| crystal | space group | case | functional | remark | result |
|---|---|---|---|---|---|
| β-YScO3–β-Ga1.25Al0.75O3 heterointerface grown on β-Al0.5Ga1.5O3(001) | - | - | an ML model of a dielectric-dependent hybrid with spin–orbit coupling | this method failed a lab check | electron barrier from the first layer into the second -1.29 eV |
| crystalline Co3Ir in contact with a-ZrO2, interfacial oxygen 7 nm⁻² | - | - | ML-DFT (r2SCAN) | a learned potential made the glass; this method failed a lab check | effective work function 5.47 eV |
| ZnS(110) [F-43m]/NaCl(100) [Fm-3m] interface, lattice match 2 | - | - | ML-r²SCAN+rVV10 with HSE06 band edges | - | valence offset (film less substrate) 1.78 eV |
| Ca3AgAu3Ge2 | P-62m | - | ML-DFT (r2SCAN) | - | shear modulus 31.1 GPa |
| Ti3Al in contact with a-HfO2 | - | - | ML-DFT (r2SCAN) | a learned potential made the glass | unrelaxed work of separation 3.60 J/m² |
| TaN/β-Ga2O3(100) interface | - | - | ML-DFT (r2SCAN) | - | interface energy -2.53 J/m² |
| ScNiGa2/Si(111) interface, with Ga segregated at the interface | - | - | ML-DFT (r2SCAN) | - | interface energy 0.49 J/m² |
| Ta2Mo2O11 | P21212 | - | ML-hybrid DFT (HSE06) | - | predicted band gap 3.50 eV |
| a-Ge62W23Te11Sb4 | - | - | ML-r²SCAN+rVV10 | a learned potential made the glass | density 7.99 g/cm³ |
| a-Si0.6Zr0.4O1.31N0.46 | - | - | ML-r²SCAN+rVV10 | a learned potential made the glass | density 3.76 g/cm³ |
| Yb7SmTi21Cd2 | P4/mmm | - | ML-DFT (PBEsol) | - | resistivity at 300 K 119 μΩ cm |
| InI3 | P-3c1 | (0001) surface | ML-r²SCAN+rVV10 | - | surface energy 0.10 J/m² |
| a-Si0.8P0.2O2.1 gate dielectric on AlGaAs2 | - | - | ML-r²SCAN with hybrid band edges | a learned potential made the glass; this method failed a lab check | electron barrier 2.88 eV |
| Na2Ni7Ir4Pb3O22 | P-4m2 | - | ML-DFT (r2SCAN) | - | predicted band gap 0.00 eV |
| Ba3Sc4O9 | R-3m | lanthanum substituting for scandium (LaSc) | ML-r²SCAN with HSE06 band edges | further charges may be stable | transition level above valence band (+1/0) 0.67 eV |
| CH7LiN9 | C2/c | neutral H vacancy, H-rich | ML-r²SCAN+rVV10 | - | defect formation energy 1.74 eV |